Estimates, from a fitted model

Columns: ML-estimated fundamental gap [electron-volts]; ML-estimated average atomic volume [Å³]; ML-estimated heat of formation [eV/atom]; ML-estimated heat conductivity [W/mK]; ML-estimated Vickers hardness [gigapascals]
NdHo3S6 2.3 22.8 -2.4 1.5 3.38
BaAlAsO 1.9 21.7 -2.0 3.7 5.3
LuTaCO6 4.5 11.74 -2.8 3.1 6.2
Mg2Bi2O5 3.1 13.79 -2.0 2.5 5.3
CuGa3P2O2 1.4 15.31 -1.1 4.4 6.6
Cu3C7S2O7 2.6 15.30 -0.55 2.9 2.63
Hg0.934Ba2Zn0.01Cu0.99O4.11 1.5 17.88 -1.9 2.1 3.62
BaYC4N7 4.3 14.64 -0.58 3.1 4.87